- tantalum tungsten nitride TaWN₂ (P6₃/mmc): ML-r2SCAN imaginary permittivity ε″ at 633 nm 11
- thallium telluride TlTe₃ (Cmcm): ML-r²SCAN+rVV10 imaginary permittivity ε″ at 633 nm 18
- radium tantalum phosphide RaTa₃P₃ (Pm3̄n): ML-r2SCAN imaginary permittivity ε″ at 633 nm 15
- zirconium rhodium nitride Zr₃RhN₄ (Pm3̄m): ML-r2SCAN imaginary permittivity ε″ at 633 nm 7
- PrBe₁₃ intermetallic (Fm3̄c): ML-r2SCAN imaginary permittivity ε″ at 633 nm 17
- Sc₂Pt₆Al intermetallic (C2/m): ML-r2SCAN imaginary permittivity ε″ at 633 nm 26
- TeCr (I4₁/amd): ML-r2SCAN imaginary permittivity ε″ at 633 nm 5
- CaLaAuSn intermetallic (F4̄3m): ML-r2SCAN imaginary permittivity ε″ at 633 nm 20